Neural-network predictions for known or invented materials (not first-principles results):

compound, symmetry, method, remark, highest Γ-point phonon frequency [1/cm]
BaCrCu2O5, I4/mcm, ML-r2SCAN+U, without LO-TO splitting, 818